Estimates from a network trained on simulations.

formula, method, remark, unrelaxed work of separation [J/m2]
"largely disordered Tl₃Ti gate on a-Al₂O₃, with 4.5 O/nm² at the interface", ML-r2SCAN, a learned potential made the glass, 2.17
VNi gate on a-SiO₂, ML-r2SCAN, a learned potential made the glass, 1.22
AuBa gate on a-SiO₂, ML-r2SCAN, a learned potential made the glass, 1.86
crystalline HfV gate on a-SiO₂, ML-r2SCAN, a learned potential made the glass, 3.19
"crystalline PtLuC₂ gate on a-Al₂O₃, with 7 O/nm² at the interface", ML-r2SCAN, a learned potential made the glass, 2.31
OsIr gate on a-ZrO₂, ML-r2SCAN, a learned potential made the glass, 2.24
crystalline Hf₃Ta gate on a-ZrO₂, ML-r2SCAN, a learned potential made the glass, 4.60
CaSb gate on a-HfSiO₄, ML-r2SCAN, a learned potential made the glass, 1.58
Mo₃Cu gate on a-SiO₂, ML-r2SCAN, a learned potential made the glass, 1.14
manganese monosilicide gate on a-ZrO₂, ML-r2SCAN, a learned potential made the glass, 1.39
crystalline Ni₃Ir gate on a-SiO₂, ML-r2SCAN, a learned potential made the glass, 0.69
crystalline ruthenium carbide gate on a-HfSiO₄, ML-r2SCAN, a learned potential made the glass, 0.98
crystalline Ta3ZrC4 on amorphous ZrO2, ML-r2SCAN, a learned potential made the glass, 2.07
"crystalline Hf₃AlN₄ gate on a-Al₂O₃, with 4.5 O/nm² at the interface", ML-r2SCAN, a learned potential made the glass, 4.88
TaNb gate on a-SiO₂, ML-r2SCAN, a learned potential made the glass, 2.51
BeHf gate on a-ZrO₂, ML-r2SCAN, a learned potential made the glass, 4.29
Os₃Pt gate on a-Al₂O₃, ML-r2SCAN, a learned potential made the glass, 1.52
Ti3Ag on amorphous Al2O3, ML-r2SCAN, a learned potential made the glass, 2.42
Co₃Tc gate on a-SiO₂, ML-r2SCAN, a learned potential made the glass, 1.04
"crystalline W₃Ag gate on a-Al₂O₃, with 7 O/nm² at the interface", ML-r2SCAN, a learned potential made the glass, 1.75
"largely disordered Pb₃Nb gate on a-Al₂O₃, with 4.5 O/nm² at the interface", ML-r2SCAN, a learned potential made the glass, 2.01
AlPd gate on a-HfSiO₄, ML-r2SCAN, a learned potential made the glass, 0.91
largely disordered W₃La gate on a-HfO₂, ML-r2SCAN, a learned potential made the glass, 3.47
bismuth gate on a-SiO₂, ML-r2SCAN, a learned potential made the glass, 0.04